| formula | space group | method | vibrational energy at 0 K [meV/atom] |
|---|---|---|---|
| hexagonal Sr$_{3}$AlN$_{3}$ | P6$_{3}$/m, no. 176 | ML-r2SCAN meta-GGA | 54 |
| orthorhombic Ir$_{3}$InO | Cmcm, no. 63 | ML-r2SCAN meta-GGA | 36 |
| cubic TiRh$_{6}$Ir | Fm$\bar{3}$m, no. 225 | ML-r2SCAN meta-GGA | 32 |
| olivine-type Mn$_{2}$GeSe$_{4}$ | - | ML-r2SCAN meta-GGA | 27 |
| cubic Co$_{2}$PtAl | Fm$\bar{3}$m, no. 225 | ML-r2SCAN meta-GGA | 38 |
| Pd2SnS6 | C2/m | ML-r2SCAN+rVV10 | 44 |
| trigonal Ti$_{5}$Cu$_{3}$O$_{7}$ | P$\bar{3}$m1, no. 164 | ML-r2SCAN meta-GGA | 61 |
| Na2MnGeS4 | I-42m | ML-r2SCAN meta-GGA | 36 |